Within ML-r²SCAN+rVV10, glassy silicon zirconium oxynitride (Zr/(Si+Zr) = 0.41, N/(N+O) = 0.13) (remark: a learned potential made the glass) is found to have a formation energy of -2.93 eV/atom. C10H8N6Se2Zn (space group Cmce) was studied in ML-r²SCAN+rVV10, where its mean electron mass equals 4.0 electron masses. Within ML-DFT-r2SCAN, IrCuSb4 (space group I4/mcm) is found to have a plasma frequency of 2.89 eV. Within ML-r²SCAN with hybrid band edges, an Y0.6Si0.4O1.7 gate dielectric on GaN (remark: a learned potential made the glass; this method failed a lab check) is found to have an electron barrier of 2.50 eV. Within ML-r²SCAN+rVV10 with HSE06 band edges, RbTbSe2(10-14) with a PtTe2(0001) overlayer, fit 2 (remark: this method failed a lab check; 4f levels left out) is found to have an electron barrier of 1.73 eV. Within ML-DFT-r2SCAN, glassy Ta0.54Hf0.27Ga0.16Ge0.03O2.19 (remark: a learned potential made the glass) is found to have a static dielectric constant of 16.3. the SrZr2O5 (0001) surface (space group R3c) was studied in an ML model of the study of adsorption in HSE06 (starting from r²SCAN's structures), where its adsorption energy of NH3 by HSE06 equals -0.80 eV. Ag7TaS6 (space group Pc) (carriers: electrons) was studied in ML-HSE06 with spin-orbit coupling where it matters, where its mean electron mass equals 0.29 electron masses.